Predictions of a model fitted to DFT for materials that may not exist (not calculations):

When Zr8C3N4 (space group I4/mmm) is calculated with ML-r²SCAN, the bulk modulus is 230 GPa.
When CuPdO2 (space group I41/amd) is calculated with ML-r2SCAN+U, the bulk modulus is 171 GPa.
When LiAsSe₂ (space group P1̄, #2) is calculated with ML-r²SCAN, the bulk modulus is 19.7 GPa.
We ran ML-r2SCAN+rVV10 on Cs2TeSe4 (space group C2/m) and found that its bulk modulus is 20.0 GPa.